Estimates for ideal, clean interfaces

Fddd TiGe2(001) on P63/mmc Co(0001) by estimated r²SCAN+rVV10 -> separation work 3.83 J m⁻²
NdS(100) on CoSi<sub>2</sub>(110) by estimated r²SCAN+rVV10 -> separation work 1.91 J m⁻²
Ni<sub>3</sub>C(01-12) on Ni<sub>2</sub>Si(101) by estimated r²SCAN+rVV10 -> separation work 4.05 J m⁻²
La(111) on OsO<sub>2</sub>(101) by estimated r²SCAN+rVV10 (remark: this method has passed no lab check, and failed one on pairs that react) -> ideal work of separation (W<sub>sep</sub>) 4.38 J m⁻²
Ni<sub>3</sub>Si(100) on Sr<sub>3</sub>SiO(100) by estimated r²SCAN+rVV10 (remark: this method failed a lab check: work of separation) -> separation work 2.14 J m⁻²
Co<sub>2</sub>MnSn(110) on GaAs(110) by estimated r²SCAN+rVV10 (remark: this method failed a lab check: work of separation) -> separation work 1.87 J m⁻²
P6/mmm ThNi2(10-10) on I-42d AgGaS2(110) by estimated r²SCAN+rVV10 (remark: this method failed a lab check: work of separation) -> separation work 2.29 J m⁻²
P21/c MoO2(100) on I4/mcm Nb5Ge3(101) by estimated r²SCAN+rVV10 -> separation work 2.78 J m⁻²